Estimates, from a fitted model

Columns: ML-estimated elastic constant C44 [GPa]; ML-estimated volume modulus [GPa]; ML-estimated thermal conductivity [W/(m K)]
PdO3 = 49.6 79 13
CuCF3 = 8.1 17.7 1.1
rhombohedral Gd0.6Al1.4O3 (R-3c, #167) = 114 182 6.2
LiN = 21.0 47.1 26
V0.7Cr0.3 = 46.8 187 40